Machine-learning estimates for real and hypothetical materials

ML-r2SCAN+rVV10 run on monolayer PdSe2 on IrTe2 finished: rigid work of separation = 0.3 J m⁻²
ML-r2SCAN+rVV10 run on monolayer phosphorene on Td-MoTe2 finished: rigid work of separation = 0.3 J m⁻²
ML-r2SCAN+rVV10 run on SnS monolayer supported on Rh (110) finished: rigid work of separation = 3.7 J m⁻²
ML-r2SCAN+rVV10 run on SnSe2 monolayer supported on 1T-TaSe2 finished: rigid work of separation = 0.3 J m⁻²
ML-r2SCAN+rVV10 run on InSe monolayer supported on HfSiS finished: rigid work of separation = 0.3 J m⁻²
ML-r2SCAN+rVV10 run on PdSe2 monolayer supported on Ir (111) finished: rigid work of separation = 2.7 J m⁻²
ML-r2SCAN+rVV10 run on WSe2 monolayer supported on RuO2 (110) finished: rigid work of separation = 0.4 J m⁻²
ML-r2SCAN+rVV10 run on WS2 monolayer supported on Ru (0001) finished: rigid work of separation = 1.5 J m⁻²
ML-r2SCAN+rVV10 run on PtTe2 monolayer supported on CoSi2 (110) finished: rigid work of separation = 1.2 J m⁻²
ML-r2SCAN+rVV10 run on GeSe monolayer supported on Rh (111) finished: rigid work of separation = 2.4 J m⁻²
ML-r2SCAN+rVV10 run on HfSe2 monolayer supported on Nb2CS2 finished: rigid work of separation = 0.3 J m⁻²
ML-r2SCAN+rVV10 run on GeSe monolayer supported on CoSi2 (110) finished: rigid work of separation = 1.9 J m⁻²